## β-In$_{0.25}$Al$_{0.75}$GaO$_{3}$/β-AlGaO$_{3}$ interface, coherently strained to (−201)-oriented β-Al$_{1.25}$In$_{0.25}$Ga$_{0.5}$O$_{3}$
an ML model of a dielectric-dependent hybrid + spin-orbit coupling results
remark: this method failed a lab check
valence-band offset (β-Al$_{0.75}$In$_{0.25}$GaO$_{3}$ minus β-AlGaO$_{3}$): 0.29 eV